Approximate values from a learned model (not calculations):

ML-DFT (r2SCAN) run on tetragonal Mg3Sn in I4/mmm finished: interband contribution to ε2 at 0.75 eV = 36.1